Machine-learning estimates, not calculations

Q: What does ML-estimated HSE06 give for the complex formed by a Nb substitutional on Zn and interstitial H in wurtzite ZnO?
A: The complex binding energy for neutral defects (positive if bound) is -0.33 eV.

Q: What does estimated HSE06 give for the complex formed by a Be substitutional on Hf and an O antisite on the Hf site in monoclinic HfO2 (P2_1/c) (remark: shallow levels aren't counted)?
A: The E(+2/+1) - E_VBM is 0.9 eV.

Q: What does ML-estimated HSE06 give for the complex formed by a Mn substitutional on Y and interstitial Ni in cubic Y2O3 (Ia-3)?
A: The complex binding energy for neutral defects (positive if bound) is 1.93 eV.

Q: What does ML-HSE06 give for the complex formed by a Mn substitutional on Hf and interstitial Li in monoclinic HfZrO4 (Pc) (atomically ordered alloy) (remark: shallow levels aren't counted)?
A: The E(+2/+1) - E_VBM is 0.88 eV.